# Approximate values from a learned model for possibly hypothetical materials

sodium niobate/SrTi0.25Ge0.75O3 heterojunction on LaAl0.75Sc0.25O3(001) by an ML model of a dielectric-dependent hybrid+SOC (remark: this method failed a lab check) → VBO (NaNbO3 − SrTi0.25Ge0.75O3) -0.19 eV
Ca1 Cs1 Ge1 Rb1 Te4 (I-4) by ML-DD-r2SCANH with spin-orbit coupling → estimated band gap 2.25 eV
ZrPtGe(100) on strontium pyroniobate (010) by ML-r2SCAN+rVV10 (remark: this method failed a lab check) → work of interfacial separation 2.11 J m⁻²
Ge2 Mg1 Se4 Sr1 (P2/m) by ML-r2SCAN+rVV10 → hole effective mass 0.48 mₑ